# Estimates from a network trained on simulations for materials that may not exist (not simulated directly)

When the In0.375Ga0.625As0.6875Sb0.3125/In0.75Al0.25As0.75Sb0.25 interface on In0.5Al0.5As0.25Sb0.75(001) is calculated with ML-HSE06 with spin–orbit coupling (remark: this method failed a lab check), the VBO (In0.375Ga0.625As0.6875Sb0.3125 − In0.75Al0.25As0.75Sb0.25) is 0.26 eV.

We ran ML-HSE06 with spin–orbit coupling on the Al0.9375Ga0.0625As0.125Sb0.875/InxAl1−xP (x = 0.875) interface on GaAs(110) (remark: this method failed a lab check) and found that its VBO (Al0.9375Ga0.0625As0.125Sb0.875 − In0.875Al0.125P) is 1.02 eV.